Estimates, from a fitted model

ThMg2Si2 sample notes — ML-estimated ΔH_f should be -0.47 eV/atom.
ThH5Te5Cl3 sample notes — ML-estimated volume per atom should be 25.2 Å³ per atom.
PuAs2 [P4/nmm] sample notes — ML-estimated ΔH_f should be -1.0 eV/atom.
PuRu0.85Rh0.15 sample notes — ML-estimated ΔH_f should be -0.40 eV/atom.